Surrogate-model predictions

When the Ni_Al-K_i complex in α-Al2O3 is calculated with ML-predicted HSE06, the binding energy (attraction positive) for Ni_Al(0) + K_i(+1) → Ni_Al–K_i(+1) is 0.35 eV.

We ran ML-HSE06 on a complex of Ag at a Si site and the Si vacancy in 4H-SiC and found that its binding energy (positive if they attract) (Fermi level at the conduction band's bottom) is -1.86 eV.

We ran estimated HSE06 on Mg on Hf's site next to interstitial Be in monoclinic HfO2 and found that its binding energy of the pair in charge state 0 is 1.91 eV.